A machine-learned model estimated all of the following values to approximate the stated functional; they are not calculations or measurements. Some random noise has been added.

Next is an interstitial nitrogen atom at the a-Y0.6B0.4O1.5/silicon(100) interface (remark: an idealized interface; a learned potential made the glass), where ML-predicted r2SCAN meta-GGA puts the interface segregation energy (lowest-energy interface site minus semiconductor bulk site) at -1.3 eV.
The ML-predicted r2SCAN meta-GGA functional places the segregation energy (dopant energy at the best interface site minus that inside the semiconductor) for the carbon interstitial at the interface between nickel germanide and silicon(111) (remark: an idealized interface) at about -1.1 eV.
What does ML-predicted r2SCAN meta-GGA give for the dopant segregation energy (best interface site relative to the semiconductor interior, negative if the interface is preferred) of selenium on the Ge sublattice at the interface between platinum (fcc) and germanium(110) (remark: an idealized interface)? about -2.4 eV.
The table lists the ML-predicted r2SCAN meta-GGA interface segregation energy (lowest-energy interface site minus semiconductor bulk site) for one scandium atom in an interstitial position at the interface of a-Sc0.8Y0.2O1.5 on silicon(100) (remark: an idealized interface; a learned potential made the glass) as -3.10 eV.
Our ML-predicted r2SCAN meta-GGA estimate of the segregation energy per atom (most stable interface position minus a position inside the semiconductor) for yttrium on silicon(100) with the Cl_i defect at the interface (remark: an idealized interface) is -5.93 eV.
For the segregation energy (minimum dopant energy over interface sites minus its energy within the semiconductor) of a single chromium interstitial at the boundary between germanium(100) and a film of a-La0.6Al0.4O1.5 (remark: an idealized interface; a learned potential made the glass), ML-predicted r2SCAN meta-GGA yields -2.3 eV.
With the ML-predicted r2SCAN meta-GGA functional, the interface segregation energy (referenced to the dopant inside the semiconductor, negative if the best interface site attracts it) for an interface between a-TaYO4 and silicon(100) containing a single nitrogen interstitial (remark: an idealized interface; a learned potential made the glass) works out to about -1.5 eV.
ML-predicted r2SCAN meta-GGA puts the segregation energy per dopant atom for an interface between pentatungsten trisilicide and silicon(111) containing a substitutional nitrogen atom (remark: an idealized interface) at -2.3 eV.
What does ML-predicted r2SCAN meta-GGA give for the segregation energy (dopant energy at the best interface site minus that inside the semiconductor) of zinc on a host lattice site at the buried interface of erbium-covered silicon(111) (remark: an idealized interface)? about -1.8 eV.
Checked the ML-predicted r2SCAN meta-GGA dopant segregation energy (best interface site relative to the semiconductor interior, negative if the interface is preferred) for an extra niobium atom between lattice sites at the plane of contact between thulium and SiGe(110) (remark: an idealized interface) and got -1.87 eV.
The ML-predicted r2SCAN meta-GGA result for the dopant segregation energy (positive if the dopant prefers the semiconductor interior to every interface site) of beryllium at a site normally held by Si at the rhodium germanide (MnP type)/SiGe(110) interface (remark: an idealized interface) is -1.01 eV.
